Task: estimate the ML-DFT (r2SCAN) result for Nb25.3Si1.7Ti2O70.9 glass (remark: a learned potential made the glass).
Answer: static relative permittivity ε_r 22.5